Surrogate-model predictions

When tetragonal YSi₂(001) on cubic LaH₂(110) is calculated with surrogate r2SCAN+rVV10, the ideal work of separation (W_sep) is 1.53 J m⁻².
When C15 YNi₂(100) on cubic Yb(100) is calculated with surrogate r2SCAN+rVV10, the ideal work of separation (W_sep) is 2.36 J m⁻².